{"formula": "β-Al0.75In0.5Ga0.75O3–β-Al0.75In0.25GaO3 heterointerface, (010) orientation, at the in-plane lattice constant of β-Al0.5In0.25Ga1.25O3", "xc": "an ML model of a dielectric-dependent hybrid + spin-orbit coupling", "remark": "this method failed a lab check", "electron barrier from the first layer into the second [eV]": 0.54}
{"formula": "β-Al0.5In0.5GaO3/β-Al0.25In0.25Ga1.5O3 on β-Al1.5In0.25Ga0.25O3(010)", "xc": "an ML model of a dielectric-dependent hybrid + spin-orbit coupling", "remark": "this method failed a lab check", "electron barrier from the first layer into the second [eV]": 0.14}